Estimates for ideal, clean interfaces

film of TaN (10-11) [P-62m] on Ba4Sb2O (001) by surrogate r2SCAN+rVV10 (remark: this method failed a lab check: work of separation) -> work of separation per unit area 1.41 J/m^2
NiAl(110) on NbSi2(0001) (C40 structure) by surrogate r2SCAN+rVV10 (remark: this method has passed no lab check, and failed one on pairs that react) -> interface separation energy 3.46 J/m^2
film of NiSb (10-10) on Ni (111) by surrogate r2SCAN+rVV10 -> work of separation per unit area 2.36 J/m^2
film of YZn (100) on CuAl2 (211) by surrogate r2SCAN+rVV10 -> work of separation per unit area 2.83 J/m^2
I4/mcm CoSn2(100) on Pm-3m LaZn(110) by surrogate r2SCAN+rVV10 -> work of separation per unit area 1.89 J/m^2
I41/amd Mo2N(001) on I-42m Cu2HgSiTe4(001) by surrogate r2SCAN+rVV10 (remark: this method failed a lab check: work of separation) -> work of separation per unit area 2.15 J/m^2
film of HfRu (100) on ErMg (111) by surrogate r2SCAN+rVV10 -> work of separation per unit area 3.98 J/m^2
film of Zr2Ni (110) on Ru2B3 (10-11) by surrogate r2SCAN+rVV10 -> work of separation per unit area 4.71 J/m^2